A fitted model's guesses for possibly hypothetical materials (not calculations).

| compound | space group | theory | colour CIELAB (L*) |
|---|---|---|---|
| Al2 In1 Ni1 Pt2 Ti2 | P$\bar{4}$m2 | ML-DFT (r2SCAN) | 74.3 |
| intermetallic SrPdRe$_{6}$ | P4/mmm | ML-DFT (r2SCAN) | 80.3 |
| intermetallic V$_{6}$Co$_{2}$Ru$_{9}$Rh$_{3}$ | Imm2 | ML-DFT (r2SCAN) | 86.0 |
| Mn6 Re5 Ru12 Ta3 W10 | Immm | ML-DFT (r2SCAN) | 81.2 |
| O8 Sb1 Sc2 Sr4 | Fm$\bar{3}$m | ML-DFT (r2SCAN) | 41.0 |
| manganese tantalum niobium carbide MnTa$_{2}$NbC$_{4}$ | P2/m | ML-DFT (r2SCAN) | 73.0 |
| Al18 Ir2 Ru1 Si6 | R3m | ML-DFT (r2SCAN) | 77.8 |
| Zr7SiN8 | P2/m | ML-DFT (r2SCAN) | 86.7 |